formula	space group	theory	remark	estimated volume deformation potential of the minimum direct band gap [eV]
N18H10Ca2CuO14	P-1	ML-r2SCAN+rVV10	-	0.51
Cu$_{2}$ZnO$_{3}$	Cmc2$_{1}$, #36	ML-r2SCAN	-	0.36
RbLiNd$_{2}$Mo$_{4}$O$_{16}$	C2/c, #15	ML-r2SCAN	4f levels left out	1.75
MgBeSiGeAs$_{3}$P	C2, #5	ML-r2SCAN	-	1.26
Sr$_{2}$InGaO$_{5}$	Cmc2$_{1}$, #36	ML-r2SCAN	-	-3.76
Ba3Sb2Se8	P-3m1	ML-r2SCAN+rVV10	-	2.22
K$_{15}$Mn$_{7}$CuSO$_{37}$	P1, #1	ML-r2SCAN	-	0.18
MgVP$_{2}$O$_{7}$	P2$_{1}$/c, #14	ML-r2SCAN+U	-	-0.05
CaBi$_{2}$LuO$_{6}$	R3, #146	ML-r2SCAN	-	-0.26
Ba2Ra2CaCr2NiO12	P1	ML-r2SCAN+U	-	2.42
KBaInTe$_{2}$	P2/c, #13	ML-r2SCAN	-	0.60
LuScAl2O6	Pmn21	ML-r2SCAN	-	-1.83